Approximate values from a learned model for possibly hypothetical materials (not calculations):

[ML-DFT-r2SCAN] Hf4CoN2 (space group Cmcm), (011) surface: workfunction = 3.6 eV
[ML-DFT-r2SCAN] orthorhombic SbAsSe₂O (space group Cmc2₁, #36): electron effective mass m* = 0.3 m0